ML-DFT (r2SCAN) predicts that non-crystalline titanium-tungsten-aluminum (73 at.% Ti, 20 at.% W and 7 at.% Al) (remark: a learned potential made the glass) has a formation energy of 0.10 eV/atom.

ML-DFT (r2SCAN) predicts that Pd4Ge3 (space group Amm2) has an estimated band gap of 0.00 eV.

ML-DFT (r2SCAN) predicts that a (132)-oriented Ce2MoWN4 surface (space group Cmmm) has a work function of 2.86 eV.

ML-r2SCAN with HSE06 band edges gives a Hf/GaN(000-1) Schottky contact (remark: this method failed a lab check) an electron barrier of 0.33 eV.

ML-DFT (r2SCAN) predicts that columbite-type CdV2O6 has a mean lattice thermal conductivity with one isotope of each element at 300 K by the Boltzmann equation in r2SCAN of 3.3 W/(m K).

ML-DFT (r2SCAN) gives Cs2NaGa3F12 (space group R-3m) an electronic permittivity of 2.13.

ML-r2SCAN with HSE06 band edges gives CaBi2 on AlGaN2(0001) (remark: this method failed a lab check) an electron barrier of 1.53 eV.

ML-DFT (r2SCAN) gives Ba2MgC2O7 (space group P-42_1m) (remark: without LO-TO splitting) a top optical phonon of 1448 cm⁻¹.

ML-r2SCAN+rVV10 gives NaTlF4 (space group I4_1/amd) an energy of formation of -2.43 eV per atom.

ML-DFT (r2SCAN) gives a neutral Sb vacancy in Pd8Al2Sb (space group Imm2) (Sb-rich) a defect formation energy of 2.87 eV.

ML-hybrid DFT (HSE06) gives BaRa2Bi3Se6F3 (space group P-1) an estimated band gap of 1.49 eV.

ML-r2SCAN with HSE06 band edges gives a V_O center in SrUO4 (space group P4/nbm) (in the growth that favours it most) (remark: further charges may be stable) a formation energy with Fermi level in mid gap of -0.36 eV.

ML-r2SCAN+rVV10 gives a (114)-oriented La3MnN5 surface (space group I4/mcm) a surface energy of 1.30 J/m².

ML-r2SCAN+rVV10 predicts that Si18H26Br4O12Zn (space group P-1) has a hole mass of 6.7 m_e.

ML-HSE06 + SOC predicts that AlAs/Al0.4375Ga0.5625As0.8125Sb0.1875 on GaAs(001) (remark: this method failed a lab check) has a hole barrier from the first layer into the second of -0.69 eV.

ML-DFT (r2SCAN) gives the (100) surface of SrTa2Si4O14 (space group P21) (from the bulk band edges) an ionization potential of 8.49 eV.

ML-r2SCAN+rVV10 with HSE06 band edges gives Pnma Rb2ZnCl4(001) on I4/mcm SrS2(112) a valence offset (film less substrate) of -3.86 eV.

ML-DFT (r2SCAN) gives the Mn–Al antisite pair in Mn4Al2ZnCo2B6 (space group P1) (charge: 0) an energy to exchange two nearby atoms of 0.95 eV.

ML-r2SCAN+rVV10 with HSE06 band edges predicts that the Cu(111)–lithium niobate-type LiTaO3(10−10) interface has an electron barrier of 1.46 eV.

ML-DFT (r2SCAN) gives YBi7W4O24 (space group P1) an energy of formation of -2.02 eV per atom.

ML-DFT (r2SCAN) predicts that Mg2Zn9NiF24 (space group C2/m) has an electronic permittivity by r2SCAN of 2.35.

ML-DFT (r2SCAN) predicts that AgZnIn4 (space group I422) has a shear modulus of 10.9 GPa.

ML-DFT (r2SCAN) gives Ti4NiRh (space group Pmmn) a bulk modulus of 158 GPa.

ML-DFT (r2SCAN) predicts that KLiMgBr2Cl2 (space group Pnma) has an energy of formation of -1.98 eV per atom.